Surrogate-model predictions for materials that may not exist (not simulated directly).

1. tetragonal CuInSiTe4 (I-4, no. 82), at 300 K: ML-r²SCAN+rVV10 frequency below which phonons contribute 50% of κL 30.9 cm⁻¹
2. monoclinic La4O3(BO3)2 (P21/c, no. 14), at 300 K: ML-r²SCAN frequency below which phonons contribute 50% of κL 43.8 cm⁻¹